These calculated values have been blurred a little, so none is exact

alpha-Al2O3, missing oxygen atom neighboring aluminum-site germanium by approximate HSE06 (remark: Ge_Al–v_O can rearrange into a lower defect) → ε(+1/0) − Ev 6.22 eV
monoclinic HfO2, lithium interstitial defect neighboring hafnium-site yttrium by approximate HSE06 → ε(+1/0) − Ev 0.32 eV
4H-SiC (P63mc), B on C's site next to B on C's site by approximate HSE06 → ε(+1/0) − Ev 0.26 eV
baddeleyite (ZrO2), zirconium-site titanium neighboring zirconium-site gallium by approximate HSE06 (remark: the host may rearrange around Ga_Zr–Ti_Zr(+1); the host may rearrange around Ga_Zr–Ti_Zr(+2)) → ε(+2/+1) − Ev 0.36 eV